Machine-learning estimates, not calculations

P6/mmm NbAu2(10-11) on I-4 ZnGa2S4(100) | ML-estimated r2SCAN+rVV10 (remark: this method failed a lab check: work of separation) | work of separation per unit area: 1.33 J m⁻²
Pm-3m NdHg(110) on Fm-3m Pd(111) | ML-estimated r2SCAN+rVV10 | work of separation per unit area: 3.43 J m⁻²
LaLuO3(100) with a Hf(0001) overlayer | ML-estimated r2SCAN+rVV10 (remark: this method failed a lab check: work of separation) | work of separation per unit area: 2.28 J m⁻²
LaCuOSe(100) with a Li2S(110) overlayer | ML-estimated r2SCAN+rVV10 | work of separation per unit area: 0.64 J m⁻²
Al(001) coating on brookite-structured TiO2(001) | ML-estimated r2SCAN+rVV10 (remark: this method failed a lab check: a work of adhesion's change between two substrates) | interface separation energy: 1.32 J m⁻²
Pd3Sn(100) with a Zr3O(10-11) overlayer | ML-estimated r2SCAN+rVV10 | work of separation per unit area: 4.12 J m⁻²
Mo5Si3(100) with an Os(0001) overlayer | ML-estimated r2SCAN+rVV10 | work of separation per unit area: 5.02 J m⁻²
KErS2(10-14) with a cubic C(100) overlayer | ML-estimated r2SCAN+rVV10 | work of separation per unit area: 0.81 J m⁻²
In4Se3(010) with a Pt2Si(100) overlayer | ML-estimated r2SCAN+rVV10 (remark: this method failed a lab check: work of separation) | work of separation per unit area: 1.32 J m⁻²
C2/m AlNbO4(20-1) on Cmc21 Rb2S3(010) | ML-estimated r2SCAN+rVV10 | work of separation per unit area: 0.62 J m⁻²
CaSb2O6(11-20) with a Fe3C(010) overlayer | ML-estimated r2SCAN+rVV10 (remark: this method failed a lab check: work of separation) | work of separation per unit area: 3.51 J m⁻²
Fm-3m Pd(110) on R-3m Cs2O(10-14) | ML-estimated r2SCAN+rVV10 (remark: this method failed a lab check: work of separation) | work of separation per unit area: 1.42 J m⁻²